Surrogate-model predictions

compound, case, method, remark, result
monoclinic HfO2, V_O-Cu_i pair, ML-estimated HSE06, shallow levels aren't counted, (0/-1) level measured from the valence band maximum 4.93 eV
"crystalline InGaZnO4, with Ga and Zn ordered in rows", complex of an As atom occupying a Ga site and a K atom occupying a Ga site, ML-predicted HSE06, shallow levels aren't counted, transition level for +2/+1 relative to the VBM 0.5 eV